Estimates, from a fitted model

Table. ML-estimated energy gap [electron volts].
VAgSe2O7 2.4
CaSr(SiO3)2 7.3
Cs3.9Rb0.1BiAs3Se7 1.1
Li14 N8 Ni2 S1 1.7
Hg0.2TePb0.8 0.27
neodymium zinc phosphide (Nd3Zn3P5) 0.67
P-1 Ca4Si8Ag2O21 5.1
AgTi1.07Ge0.93S4 1.0
P6_3/mmc K1.92Na0.08Pb3C3O9F2 4.3
Ni0.5Ca0.5GaON 2.1
thulium zinc tungsten oxide (TmZnW2O8) 4.1
BaNa2SiS4 4.2
lanthanum gadolinium iron oxide (La0.03Gd0.97FeO3) 2.2
As1 Be1 Cu2 S4 2.0
K3Ge1.65P9.35 1.8
Cr4Ge3O12 3.2
GaV4Se7.84Te0.16 0.16
tantalum silver selenide (TaAg3Se4) 2.3
As6 O19 Zn4 4.2
Na2.25Cs0.75Sb 0.8
GeSbSe2.98S0.02 1.1
Cs2.94Ag0.06PS4 3.4
sodium zinc oxide (Na7Zn2O6) 3.1
Fe1 O9 S3 Sb1 2.8